| crystal | space group | system | functional | remark | result |
|---|---|---|---|---|---|
| CaCoF4 | Pm | - | ML-r2SCAN+U | without LO-TO splitting | highest zone-center phonon frequency 478 cm⁻¹ |
| SrIrSn3 | I4mm | - | ML-r²SCAN | without LO-TO splitting | highest zone-center phonon frequency 194 cm⁻¹ |
| a-P0.56Al0.44O0.44N1.08 | - | - | ML-r2SCAN+rVV10 | a learned potential made the glass | Young's modulus 187 GPa |
| Li2PoO3 | Cmme | - | ML-r²SCAN | without LO-TO splitting | highest zone-center phonon frequency 719 cm⁻¹ |
| Ta58Sb29Na13 amorphous alloy | - | - | ML-r²SCAN | a learned potential made the glass | static dielectric constant 19 |
| Sr2Bi2O5 | P21/c | - | ML-r²SCAN | - | mean electron effective mass 0.6 electron masses |
| LaCu5 | Immm | - | ML-r²SCAN | - | resistivity at 300 K 26 μΩ cm |
| SrZnAsF | P4/nmm | Se atom occupying an As lattice site | ML-r2SCAN with HSE06 band edges | further charges may be stable | transition level above valence band (0/-1) 1.6 eV |
| Bi3Hf on amorphous HfO2 | - | - | ML-r²SCAN | a learned potential made the glass | unrelaxed work of separation 1.0 J/m² |
| Cu6Ge8Te4Pd5Ru2Pt3 | Amm2 | - | ML-r²SCAN | - | shear modulus 44 GPa |
| Cr-doped hcp-Co at 400 K | - | - | ML-r²SCAN | - | free energy of segregation to grain boundaries -0.2 eV |
| PbAlF5(310) | I4/m | - | ML-r²SCAN | - | surface energy 0.4 J/m² |
| HfSnAt6 | P2/c | - | ML-r2SCAN+rVV10 | - | mean electron effective mass 1.0 electron masses |
| Cd3Ga2Si8Ge3 | P-3 | - | ML-r²SCAN | - | predicted band gap 0.0 eV |
| YRu4Ge2 | P4_2/mnm | - | ML-r²SCAN | - | shear modulus 65 GPa |
| Ru2P on β-Ga2O3(001) | - | - | ML-r²SCAN | - | interface energy 1.7 J/m² |
| La2Pt3CuGa4 | P-4m2 | - | ML-r²SCAN | - | shear modulus 22 GPa |
| amorphous Sc0.9Nb0.1O1.6 on 4H-SiC | - | - | ML-r2SCAN with hybrid band edges | a learned potential made the glass; this method failed a lab check | electron barrier 0.3 eV |
| Tl2PtCl6 | Fm-3m | - | ML-HSE | - | electronic permittivity 4.2 |
| a-Al0.54Sr0.31La0.15O0.73N0.41 | - | - | ML-r2SCAN+rVV10 | a learned potential made the glass | Young's modulus 96 GPa |
| rhombohedral Al2O3 (01-12) on MgBr2 (0001) | - | - | ML-r2SCAN+rVV10 | this method failed a lab check | work of separation 0.3 J/m² |
| amorphous Ge46Pd44Ga10 oxide | - | - | ML-r2SCAN+rVV10 | a learned potential made the glass | density 4.9 g/cm³ |
| KAm(NH2)4 | C2/c | - | ML-r²SCAN | - | hole mass 11 m_e |
| V6CrGa | Pm-3 | - | ML-r²SCAN | - | bulk modulus 170 GPa |